A machine-learned model estimated all of the following values to approximate the stated functional; they are not calculations or measurements. Some random noise has been added.

The table lists the estimated DFT (r2SCAN) relaxed separation energy per unit area for the Ni(111)/Si3N4(0001) (α-silicon nitride structure) stack with chlorine at a coverage of 1/4 ML between the layers (remark: not checked against measurements) as 0.10 J/m².
According to estimated DFT (r2SCAN), the work of separation after relaxation for LiTaO3(11-20) (lithium niobate type) coated with TiN(001), with nitrogen at 3.7 atoms per nm² at the boundary (remark: not checked against measurements) equals about 2.2 J/m².
In this work, the interfacial dopant segregation energy for a single tin atom replacing Si at the boundary between Si(111) and a film of NbGe2 (remark: an idealized interface) at the estimated DFT (r2SCAN) level is -0.6 eV.
Result for an interface between a-SiO2 and Si(100) containing a single zinc atom replacing Si (remark: an idealized interface; a learned potential made the glass), estimated DFT (r2SCAN) level, interface segregation energy (lowest-energy interface site minus semiconductor bulk site): -0.2 eV.
Note that the estimated DFT (r2SCAN) interfacial segregation energy for the Hf3Ge2 (U3Si2 type)/Si(100) heterointerface hosting one lithium atom in an interstitial position (remark: an idealized interface) is about -0.10 eV.
Within the estimated hybrid DFT (HSE06) approximation, the pairing energy (neutral defects, positive if bound) for interstitial ruthenium adjacent to iron on a lattice site (Ru<sub>i</sub>–Fe<sub>Ge</sub>) in Ge (germanium) takes the value 1.6 eV.
Within the estimated hybrid DFT (HSE06) approximation, the complex binding energy for neutral pair from neutral constituents (positive = bound) for B on Hf's site next to S on O's site in HfZrO4 (Pc, an ordered alloy) takes the value about 1.70 eV.
The estimated DFT (r2SCAN) prediction for the interfacial work of separation (both surfaces relaxed, impurity retained by the one that binds it more strongly) of RuAl(110) on TiC(001) (rock salt type) with 5.4 atoms of fluorine per square nanometre between them (remark: not checked against measurements) is about 0.6 J/m².
With exchange and correlation described by estimated r2SCAN+rVV10, the work of adhesion (energy per area to part the interface into relaxed surfaces, leaving the impurity where the energy is lower) for Au(111) in contact with O-terminated PtCoO2(0001) (delafossite type) across an interface containing 0.14 ML of hydrogen (remark: this method has passed no lab check, and failed one on pairs that react) is 0.98 J/m².
